# Estimates from a network trained on simulations for known or invented materials (not calculations)

AlP (F-43m), Si on Al's site by ML-DD-RSH-CAM (remark: further charges may be stable) => transition level above valence band (+1/0) 2.5 eV
tetragonal Mg$_2$TeSe (I-42d), manganese on the magnesium site by ML-r²SCAN+rVV10 with HSE06 band edges (remark: further charges may be stable) => transition level above valence band (+1/0) 0.2 eV
orthorhombic Sr$_2$Bi$_2$O$_7$ (Imma), lead on the bismuth site by ML-HSE06 hybrid DFT (remark: further charges may be stable) => transition level above valence band (+1/0) 0.6 eV
orthorhombic sodium metasilicate (Cmc2$_1$), phosphorus on the silicon site by ML-r²SCAN with HSE06 band edges (remark: further charges may be stable) => transition level above valence band (+1/0) 4.5 eV
rhombohedral InGaO$_3$ (R-3), chlorine on the oxygen site by ML-r²SCAN with HSE06 band edges (remark: further charges may be stable) => transition level above valence band (+1/0) 3.4 eV
trigonal CuScS$_2$ (P3m1), aluminum on the scandium site by ML-HSE06 hybrid DFT (remark: further charges may be stable) => transition level above valence band (+1/0) 0.0 eV
M-fergusonite dysprosium tantalate, oxygen vacancy by ML-HSE06 hybrid DFT (remark: further charges may be stable; 4f levels left out) => transition level above valence band (+1/0) 3.9 eV
cubic aluminum antimonide (F-43m), silicon on the aluminum site by ML-r²SCAN with HSE06 band edges (remark: further charges may be stable) => transition level above valence band (+1/0) 1.5 eV
tetragonal DyY$_2$O$_4$I (P4/mmm), iodine vacancy by ML-r²SCAN with HSE06 band edges (remark: further charges may be stable; 4f levels left out) => transition level above valence band (+1/0) 3.3 eV
BaSr2GaO4F (I4/mcm), C on O's site by ML-HSE06 hybrid DFT (remark: further charges may be stable) => transition level above valence band (+1/0) 2.8 eV
trigonal CaBr$_2$·6H$_2$O (P321), vanadium on the calcium site by ML-HSE06 hybrid DFT (remark: further charges may be stable) => transition level above valence band (+1/0) 2.5 eV
tetragonal Sr$_3$Zr$_2$O$_7$ (I4/mmm), oxygen interstitial by ML-HSE06 hybrid DFT (remark: further charges may be stable) => transition level above valence band (+1/0) 0.6 eV
orthorhombic BeCd$_2$S$_3$ (Cmc2$_1$), cadmium antisite on the sulfur site by ML-HSE06 hybrid DFT (remark: further charges may be stable) => transition level above valence band (+1/0) 2.3 eV
cubic RhPSe (P2$_1$3), iodine on the selenium site by ML-DD-RSH-CAM (remark: further charges may be stable) => transition level above valence band (+1/0) 1.8 eV
monoclinic Y$_2$(ZrN$_2$)$_3$ (C2/m), hydrogen in an interstitial position by ML-r²SCAN with HSE06 band edges (remark: further charges may be stable) => transition level above valence band (+1/0) 1.5 eV
orthorhombic Na$_3$AgO$_2$ (Ibam), nitrogen on the oxygen site by ML-HSE06 hybrid DFT (remark: further charges may be stable) => transition level above valence band (+1/0) 0.2 eV
Hf7ZrO16 (P1), interstitial Hf by ML-r²SCAN with HSE06 band edges (remark: further charges may be stable) => transition level above valence band (+1/0) 4.4 eV
tetragonal platinum(II) sulfide (P4$_2$/m), platinum interstitial by ML-HSE06 hybrid DFT (remark: further charges may be stable) => transition level above valence band (+1/0) 1.0 eV
tetragonal Zr$_3$TiO$_8$ (I-42m), hydrogen in an interstitial position by ML-DD-RSH-CAM (remark: further charges may be stable) => transition level above valence band (+1/0) 4.6 eV
tetragonal calcium carbide (I4/mmm), arsenic on the carbon site by ML-DD-RSH-CAM (remark: further charges may be stable) => transition level above valence band (+1/0) 3.2 eV
tetragonal Cs$_2$NbSeBr$_5$ (I4mm), selenium vacancy by ML-DD-RSH-CAM (remark: further charges may be stable) => transition level above valence band (+1/0) 2.1 eV
monoclinic Sr$_3$P$_{14}$ (P2$_1$/c), carbon on the phosphorus site by ML-r²SCAN with HSE06 band edges (remark: further charges may be stable) => transition level above valence band (+1/0) 0.7 eV
SrYF5 (C2/c), O on F's site by ML-HSE06 hybrid DFT (remark: further charges may be stable) => transition level above valence band (+1/0) 1.9 eV
CuSiBO4 (I-4), O vacancy by ML-r²SCAN with HSE06 band edges (remark: further charges may be stable) => transition level above valence band (+1/0) 1.1 eV